# Output of a DFT surrogate for materials that may not exist (not calculations)

SrSn3Se2S2 [No. 6], Sn monovacancy (VSn)
functional: ML-HSE06
remark: further charges may be stable
transition level above valence band (+1/0): 0.01 eV

La4Mg5Ge6 [No. 36]
functional: ML-r²SCAN
formation energy: -0.76 eV per atom

WSSe monolayer (Se side down)/NiAl(110) interface
functional: ML-r²SCAN+rVV10
unrelaxed work of separation: 0.45 J/m²

RuNiS6 [P-1]
functional: ML-r²SCAN+rVV10
predicted band gap: 0.20 eV